hexagonal LaMn₆Zn₄ [No. 187]; ML-r²SCAN; lowest plasma frequency 1.71 eV